Estimates for ideal, clean interfaces

## rhombohedral CaSnO3 (0001)/orthorhombic Ca2SnO4 (010)
ML-estimated r2SCAN+rVV10 results
W_sep: 1.4 J/m²

## Rh(001) on N-ended Ta2N(0001) (ε-Fe2N structure)
ML-estimated r2SCAN+rVV10 results
remark: this method has passed no lab check, and failed one on pairs that react
W_sep: 3.4 J/m²

## monoclinic Pt3Si (110)/trigonal SrMg2Bi2 (0001)
ML-estimated r2SCAN+rVV10 results
remark: this method failed a lab check: work of separation
W_sep: 1.9 J/m²

## tetragonal K2PtCl4 (111)/hexagonal GaN (10-10)
ML-estimated r2SCAN+rVV10 results
W_sep: 0.5 J/m²

## orthorhombic Cr3C2 (101)/tetragonal ZnSiAs2 (101)
ML-estimated r2SCAN+rVV10 results
remark: this method failed a lab check: work of separation
W_sep: 2.1 J/m²

## Pnnm In4Se3(010) on F-43m InP(100)
ML-estimated r2SCAN+rVV10 results
W_sep: 0.4 J/m²

## rhombohedral PtCoO2 (11-20)/orthorhombic Sb2Se3 (100)
ML-estimated r2SCAN+rVV10 results
remark: this method failed a lab check: work of separation
W_sep: 1.1 J/m²

## monoclinic ScNbO4 (110)/cubic AgBr (100)
ML-estimated r2SCAN+rVV10 results
W_sep: 0.4 J/m²

## P3121 AlAsO4(0001) on P63/mmc GaSe(0001)
ML-estimated r2SCAN+rVV10 results
W_sep: 0.4 J/m²

## P63/mmc TaS2(0001) on P-3m1 La2O3(01-11)
ML-estimated r2SCAN+rVV10 results
remark: this method failed a lab check: work of separation
W_sep: 0.8 J/m²

## hexagonal K3Bi (0001)/orthorhombic Al4CO4 (110)
ML-estimated r2SCAN+rVV10 results
W_sep: 0.7 J/m²

## orthorhombic LaRh (010)/orthorhombic NiSb2 (110)
ML-estimated r2SCAN+rVV10 results
W_sep: 2.5 J/m²

## cubic Au (111)/cubic SrPd2 (111)
ML-estimated r2SCAN+rVV10 results
W_sep: 2.2 J/m²

## 4H SiC (11-20)/monoclinic HfS3 (001)
ML-estimated r2SCAN+rVV10 results
W_sep: 0.7 J/m²

## Pm-3n V3Si(110) on P21/m MoTe2(001)
ML-estimated r2SCAN+rVV10 results
W_sep: 2.2 J/m²

## Pm-3m ThRh3(100) on P42/mnm MgF2(100)
ML-estimated r2SCAN+rVV10 results
remark: this method failed a lab check: work of separation
W_sep: 0.5 J/m²